Within ML-DFT (r2SCAN), CaZn12 (I4/mmm) is found to have a dip reflectance of 70.9 %. LiCaGe2 (#62) was studied in ML-DFT (r2SCAN), where its dip reflectance equals 32.6 %. Within ML-r2SCAN+rVV10, Y2SnBi (#166) is found to have a dip reflectance of 35.8 %. LaNiCoGaSb (#189) was studied in ML-DFT (r2SCAN), where its dip reflectance equals 41.1 %. ReV4Se8 (#65) was studied in ML-DFT (r2SCAN), where its dip reflectance equals 34.5 %. Within ML-DFT (r2SCAN), BaCoNaAs2 (#123) is found to have a dip reflectance of 28.5 %. Within ML-DFT (r2SCAN), ZrAuLi3 (#11) is found to have a dip reflectance of 49.2 %. Within ML-DFT (r2SCAN), Sc6Co8IrPd4 (#99) is found to have a dip reflectance of 49.5 %.